Predictions of a model fitted to DFT for possibly hypothetical materials.

We ran ML-r2SCAN on CoHfSe [I4/mmm, #139] and found that its phonon-limited resistivity at 300 K is 33 μΩ cm.